Calculated results with some random noise added

Ni migration by the interstitial mechanism in AlN (P63mc) (wurtzite, charge 0) was studied in approximate r²SCAN, where its migration energy in the (0 0 1) plane equals 0.76 eV.

Within approximate r²SCAN, Ga-vacancy-assisted migration of Ga-site B in β-gallia (C2/m) (q=-3) is found to have an energy barrier for migration along [0 1 0] of 2.3 eV.

Interstitial Pd (Pd$_{\mathrm{i}}$) diffusion in diamond-cubic elemental silicon (Fd-3m) (q=0) was studied in approximate HSE, where its migration barrier for 3D percolation equals 0.14 eV.

Interstitial H (H$_{\mathrm{i}}$) diffusion in bulk 2H-molybdenum(IV) sulfide (P6$_3$/mmc) (q=+1) was studied in approximate r²SCAN, where its migration energy in the (0 0 1) plane equals 0.23 eV.

Within approximate r²SCAN, interstitial vanadium diffusion in zinc-blende aluminium arsenide (F-43m) (q=+2, unpaired electrons: 3) is found to have a migration barrier for 3D percolation of 1.89 eV.

Pt migration by the interstitial mechanism in GaP (F-43m) (zinc-blende, charge 0) was studied in approximate HSE, where its migration barrier for 3D percolation equals 0.59 eV.

La-vacancy-assisted migration of La-site Mg in hexagonal lanthanum(III) oxide (P-3m1) (q=-4) was studied in approximate HSE (remark: The guest and the vacancy have formal charges of one sign, so they may repel, and be kept together only by the definition), where its migration energy in the (0 0 1) plane equals 1.74 eV.

Within approximate r²SCAN, interstitial As (As$_{\mathrm{i}}$) diffusion in bixbyite scandium(III) oxide (Ia-3) (q=+5) (remark: r2SCAN's barrier changed by -0.57 eV from the smaller supercell to the larger, so it may not be converged in the cell's size) is found to have a migration barrier for 3D percolation of 1.16 eV.

Ge migration by the interstitial mechanism in SnO (P4/nmm) (tetragonal, charge +2) was studied in approximate r²SCAN, where its migration energy in the (0 0 1) plane equals 0.46 eV.

Interstitial F (F$_{\mathrm{i}}$) diffusion in orthorhombic nickel monosilicide (Pnma) was studied in approximate r²SCAN, where its energy barrier for migration along [0 1 0] equals 0.32 eV.

Interstitial F (F$_{\mathrm{i}}$) diffusion in rutile stannic oxide (P4$_2$/mnm) (q=-1) was studied in approximate r²SCAN, where its energy barrier for migration along [0 0 1] equals 0.16 eV.

Within approximate r²SCAN, Ir-vacancy-assisted migration of Ir-site Nb in fcc iridium (Fm-3m) is found to have a migration barrier for 3D percolation of 3.14 eV.

Within approximate r²SCAN, Be-vacancy-assisted migration of Be-site Cd in wurtzite beryllia (P6$_3$mc) (q=-2) is found to have a migration energy in the (0 0 1) plane of 2.04 eV.

Interstitial Pt (Pt$_{\mathrm{i}}$) diffusion in zinc-blende indium(III) phosphide (F-43m) (q=0) was studied in approximate HSE, where its migration barrier for 3D percolation equals 1.11 eV.

B-vacancy-assisted migration of B-site Be in zinc-blende boron monoarsenide (F-43m) (q=-4) was studied in approximate r²SCAN (remark: The guest and the vacancy have formal charges of one sign, so they may repel, and be kept together only by the definition; In r2SCAN a form with the empty site further from the guest, or the host further rearranged, lies up to 0.3 eV below the lowest compact form; The r2SCAN search in 216 sites also met a path whose top is at only about 3.1 eV), where its migration barrier for 3D percolation equals 3.42 eV.

Within approximate HSE, interstitial Na (Na$_{\mathrm{i}}$) diffusion in zinc-blende cadmium(II) telluride (F-43m) (q=+1) is found to have a migration barrier for 3D percolation of 0.44 eV.

Within approximate HSE, C migration by the interstitial mechanism in LiTaO3 (R3c) (rhombohedral, charge +4) (remark: In r2SCAN a form with the displaced host atom further from the guest, or the host further rearranged, lies up to 0.2 eV below the lowest compact form) is found to have a migration barrier for 3D percolation of 1.62 eV.

Ga migration by the vacancy mechanism in Ni (Fm-3m) (fcc, on Ni's site, paired with a vacancy of Ni) was studied in approximate r²SCAN, where its migration barrier for 3D percolation equals 1.07 eV.

Co-vacancy-assisted migration of Co-site Pd in hcp cobalt metal (P6$_3$/mmc) was studied in approximate r²SCAN, where its migration barrier for 3D percolation equals 0.97 eV.

Within approximate r²SCAN, Si-vacancy-assisted migration of Si-site Ge in 3C-carborundum (F-43m) (q=-1, unpaired electrons: 3) (remark: If the spin changes on the way, to 1 unpaired electrons, the barrier in r2SCAN could be as low as 3.52 eV; If the spin changes on the way, to 1 unpaired electrons, the barrier in HSE06 could be as low as 3.47 eV) is found to have a migration barrier for 3D percolation of 3.93 eV.

Interstitial H (H$_{\mathrm{i}}$) diffusion in hexagonal boron nitride (P6$_3$/mmc) (q=-1) was studied in approximate r²SCAN, where its migration energy in the (0 0 1) plane equals 0.47 eV.

Within approximate HSE, interstitial F (F$_{\mathrm{i}}$) diffusion in zinc-blende gallium(III) arsenide (F-43m) (q=-1) is found to have a migration barrier for 3D percolation of 0.6 eV.

Within approximate HSE, interstitial S (S$_{\mathrm{i}}$) diffusion in zircon-type hafnium orthosilicate (I4$_1$/amd) (q=-2) (remark: In r2SCAN a form with the displaced host atom further from the guest, or the host further rearranged, lies up to 0.7 eV below the lowest compact form) is found to have an energy barrier for migration along [0 0 1] of 0.42 eV.

Within approximate r²SCAN, Mg migration by the interstitial mechanism in Al2O3 (C2/m) (θ-phase, charge +2) is found to have an energy barrier for migration along [0 1 0] of 0.75 eV.

Interstitial Sn (Sn$_{\mathrm{i}}$) diffusion in orthorhombic yttrium trifluoride (Pnma) (q=0) was studied in approximate HSE, where its energy barrier for migration along [0 1 0] equals 0.86 eV.

Interstitial La (La$_{\mathrm{i}}$) diffusion in cuprite dicopper oxide (Pn-3m) (q=+3) was studied in approximate r²SCAN (remark: The lowest form's or the saddle's largest moves, in the smaller cell and then in HSE06, add up to over 0.8 Å, so HSE06's value is less sure), where its migration barrier for 3D percolation equals 0.29 eV.

Within approximate r²SCAN, interstitial In (In$_{\mathrm{i}}$) diffusion in monoclinic zirconium oxide (P2$_1$/c) (q=+1) is found to have a migration energy in the (1 0 0) plane of 2.21 eV.

Within approximate HSE, interstitial Cl (Cl$_{\mathrm{i}}$) diffusion in zinc-blende ZnSe (F-43m) (q=-1) is found to have a migration barrier for 3D percolation of 1.36 eV.

Within approximate HSE, interstitial Ta (Ta$_{\mathrm{i}}$) diffusion in wurtzite zinc(II) oxide (P6$_3$mc) (q=+5) (remark: In r2SCAN a form with the displaced host atom further from the guest, or the host further rearranged, lies up to 0.8 eV below the lowest compact form) is found to have a migration energy in the (0 0 1) plane of 1.33 eV.

Within approximate r²SCAN, La migration by the vacancy mechanism in In2O3 (Ia-3) (bixbyite, on In's site, paired with a vacancy of In, charge -3) is found to have a migration barrier for 3D percolation of 2.18 eV.

Within approximate r²SCAN, Ni-vacancy-assisted migration of Ni-site Mo in fluorite-type nickel disilicide (Fm-3m) (remark: In r2SCAN the search met a form with two or more host atoms on other elements' sites, 2.7 eV under the path's top; The r2SCAN search in 96 sites also met a path whose top is at only about 2.5 eV) is found to have a migration barrier for 3D percolation of 3.08 eV.

Within approximate r²SCAN, interstitial H (H$_{\mathrm{i}}$) diffusion in ordered ferroelectric hafnium zirconate (Pc) (q=-1) is found to have an energy barrier for migration along [0 0 1] of 0.91 eV.